Q: What does ML-G0W0 with spin-orbit coupling give for As1 Br1 O6 Pa2 [P-1]?
A: The estimated band gap is 3.98 eV.

Task: estimate the ML-r2SCAN result for Bi1 Er1 F12 In2(0001) [R-3m] (remark: 4f levels left out).
Answer: ionization energy 8.71 eV

Q: What does ML-r²SCAN+rVV10 give for cubic BeS(110) on a rhombohedral RbTmO2(0001) substrate (remark: this method failed a lab check)?
A: The work of separation is 0.23 J/m².

Q: What does ML-r²SCAN+rVV10 give for the Pb–S antisite pair in Pb1 S1 [Cmcm] (charge: 0)?
A: The energy to exchange two nearby atoms is 4.15 eV.